Estimated by a model fitted to DFT

ML-HSE06 gives As on N's site next to P on N's site in wurtzite AlN in P63mc (remark: shallow levels aren't counted) a (2+/+) defect level above the top of the valence band of 1.56 eV.
ML-predicted HSE06 gives the Mo_La-Zr_La complex in hexagonal lanthanum oxide (remark: shallow levels aren't counted) a (2-/3-) defect level above the top of the valence band of 4.93 eV.
ML-predicted HSE06 gives the Cd_Sn-Y_Sn complex in rutile tin dioxide in P42/mnm, No. 136 (remark: shallow levels aren't counted) a (+/0) defect level above the top of the valence band of 0.35 eV.
ML-predicted HSE06 predicts that the In_Ga-P_Ga complex in β-gallium oxide (remark: shallow levels aren't counted) has a (2+/0) defect level above the top of the valence band of 3.67 eV.
ML-predicted HSE06 predicts that the V_O-Li_i complex in cubic scandium oxide in Ia-3, No. 206 (remark: shallow levels aren't counted) has an acceptor ionization energy (0/-) of 5.57 eV.
estimated HSE06 predicts that the Fe_Si-Y_Si complex in beta-silicon nitride in P63/m, No. 176 (remark: shallow levels aren't counted) has an acceptor ionization energy (0/-) of 1.09 eV.
estimated HSE06 gives the Cu_i-Mn_i complex in m-hafnium oxide (remark: shallow levels aren't counted) a (3+/2+) defect level above the top of the valence band of 2.44 eV.
ML-estimated HSE06 predicts that the F_O-Sr_La complex in rhombohedral lanthanum aluminate (remark: shallow levels aren't counted) has a (+/0) defect level above the top of the valence band of 0.09 eV.
ML-predicted HSE06 gives Ag on Si's site next to N on O's site in alpha-quartz SiO2 in P3221 (remark: shallow levels aren't counted) a (-/2-) defect level above the top of the valence band of 4.29 eV.
estimated HSE06 predicts that the Mn_i-Mn_i complex in diamond cubic silicon in Fd-3m, No. 227 (remark: shallow levels aren't counted) has a (2+/+) defect level above the top of the valence band of 0.69 eV.
estimated HSE06 predicts that Na on Si's site next to P on Ge's site in zinc-blende SiGe in F-43m (an ordered alloy) (remark: shallow levels aren't counted) has a (-/2-) defect level above the top of the valence band of 0.69 eV.
ML-HSE06 predicts that the Li_In-Se_P complex in cubic indium phosphide in F-43m, No. 216 (remark: shallow levels aren't counted) has an acceptor ionization energy (0/-) of 0.1 eV.
estimated HSE06 predicts that the B_C-Cu_i complex in 3C-silicon carbide in F-43m, No. 216 (remark: shallow levels aren't counted) has a (+/0) defect level above the top of the valence band of 0.31 eV.
surrogate HSE06 predicts that F on O's site next to interstitial Cu in alpha-Al2O3 in R-3c (remark: shallow levels aren't counted) has a (3+/2+) defect level above the top of the valence band of 2.27 eV.
estimated HSE06 gives the Ta_Hf-Ti_Hf complex in ordered Hf0.5Zr0.5O2 in Pc, No. 7 (ordered mixed crystal) (remark: shallow levels aren't counted) a (+/0) defect level above the top of the valence band of 3.56 eV.
estimated HSE06 predicts that the C_Y-H_i complex in bixbyite yttrium oxide (remark: shallow levels aren't counted) has a (2-/4-) defect level above the top of the valence band of 5.01 eV.
estimated HSE06 predicts that the Mo_W-C_i complex in 2H-tungsten diselenide (remark: shallow levels aren't counted) has a (+/0) defect level above the top of the valence band of 0.93 eV.
estimated HSE06 gives the Mo_In-Sc_In complex in bixbyite indium oxide (remark: shallow levels aren't counted) a (3+/2+) defect level above the top of the valence band of 1.64 eV.
ML-HSE06 gives C on Ga's site next to interstitial Li in wurtzite GaN in P63mc (remark: shallow levels aren't counted) a (+/0) defect level above the top of the valence band of 2.9 eV.
estimated HSE06 gives B on Zr's site next to interstitial Co in monoclinic ZrO2 in P21/c (remark: shallow levels aren't counted) an acceptor ionization energy (0/-) of 4.06 eV.
ML-estimated HSE06 predicts that Ge on Ti's site next to K on Ti's site in anatase TiO2 in I41/amd (remark: shallow levels aren't counted) has a (+/0) defect level above the top of the valence band of 1.17 eV.
ML-HSE06 predicts that the Mg_Zn-Ta_Zn complex in IGZO in P2/m, No. 10 (ordered mixed crystal) (remark: shallow levels aren't counted) has a (3+/2+) defect level above the top of the valence band of 2.39 eV.
estimated HSE06 gives Al on Si's site next to Hf on Si's site in Si2N2O in Cmc21 (remark: shallow levels aren't counted) a (-/3-) defect level above the top of the valence band of 6.45 eV.
ML-estimated HSE06 predicts that the K_Ga-Cl_i complex in zinc blende gallium antimonide (remark: shallow levels aren't counted) has a (+/0) defect level above the top of the valence band of 0.13 eV.
ML-estimated HSE06 predicts that the In_Mg-Sc_Mg complex in B1 magnesium oxide (remark: shallow levels aren't counted) has a (2+/+) defect level above the top of the valence band of 5.54 eV.
surrogate HSE06 gives the Cu_i-Na_i complex in carbon in Fd-3m, No. 227 (remark: shallow levels aren't counted) a (2+/+) defect level above the top of the valence band of 1.96 eV.
ML-HSE06 gives the Mg_Hf-V_Si complex in zircon-type hafnium silicate (remark: shallow levels aren't counted) a (2-/3-) defect level above the top of the valence band of 2.95 eV.
estimated HSE06 gives the Na_Mo-S_Mo complex in molybdenite (molybdenum disulfide) in P63/mmc, No. 194 (remark: shallow levels aren't counted) a (-/2-) defect level above the top of the valence band of 0.78 eV.
surrogate HSE06 gives Cl on As's site next to F on As's site in zinc-blende GaAs in F-43m (remark: shallow levels aren't counted) a (2+/0) defect level above the top of the valence band of 0.75 eV.
estimated HSE06 predicts that the La_Ti-Sn_Ti complex in antiferrodistortive strontium titanate (remark: shallow levels aren't counted) has an acceptor ionization energy (0/-) of 0.65 eV.
estimated HSE06 predicts that the C_O-V_Zn complex in wurtzite zinc oxide in P63mc, No. 186 (remark: shallow levels aren't counted) has a (4+/3+) defect level above the top of the valence band of 0.68 eV.